Values estimated by a neural network (not calculations)

| compound | symmetry | case | theory | remark | result |
|---|---|---|---|---|---|
| CsGeBr2Cl(2 1 1) surface | P4/mmm, no. 123 | - | ML-DFT-r2SCAN | - | surface energy 0.11 J m-2 |
| La2YAgS5 | Cmc21, no. 36 | - | ML-DFT-HSE06 | - | clamped-ion dielectric permittivity ε(∞) 6.88 |
| vanadium on aluminum nitride (000-1) | - | - | ML-DFT-r2SCAN | - | interfacial energy per unit area (γ_int) 2.07 J m-2 |
| CaNiN2 | Pnc2 | (010) surface | ML-DFT-PBEsol | - | surface energy 0.95 J m-2 |
| Li2Ni6RhH9 | P-3m1 | - | ML-DFT-r2SCAN | - | B_0 149 GPa |
| TlSr2SbO6 | P2/m | - | ML-DFT-r2SCAN | - | clamped-ion dielectric permittivity ε(∞) 4.57 |
| Sc2Sb on AlGaN2(000-1) | - | - | ML-r2SCAN with HSE06 band edges | this method failed a lab check | electron Schottky barrier 1.27 eV |
| Ta6Mn3Co2Ge7 | P-3m1 | - | ML-DFT-r2SCAN | - | estimated bandgap energy 0.00 eV |
| CaNiRhSi2 | I-4m2 | - | ML-DFT-r2SCAN | - | B_0 122 GPa |
| junction between silver antimonate and lead titanate, pseudomorphic on KTaO3(001) | - | - | an ML model of a dielectric-dependent hybrid + SOC | this method failed a lab check | VBM of AgSbO3 relative to PbTiO3 -0.50 eV |
| zirconium ditelluride/single-layer α-In2Se3 (tetrahedral indium down) contact | - | - | ML-r2SCAN+rVV10 with HSE06 band edges | this method failed a lab check | electron Schottky barrier 1.02 eV |
| Sc2S3-type Lu2Se3 | - | titanium-for-lutetium substitution | ML-r2SCAN+rVV10 with HSE06 band edges | further charges may be stable | (0/1+) level relative to the valence band maximum 1.00 eV |
| Sr4IrAu | P4/mmm, no. 123 | - | ML-DFT-r2SCAN | - | intrinsic resistivity at 300 K 32.5 μΩ-cm |
| RbNiIrCl6 | P312 | - | ML-DFT-HSE06 | - | estimated bandgap energy 3.56 eV |
| YMgPt2Ir2 | P-3m1, no. 164 | - | ML-DFT-r2SCAN | - | estimated bandgap energy 0.00 eV |
| AcTaO4 | P2/c, no. 13 | V_O migration, ion charge: -2, path: the easiest | ML-HSE06 on a learned potential's paths | - | diffusion barrier 0.79 eV |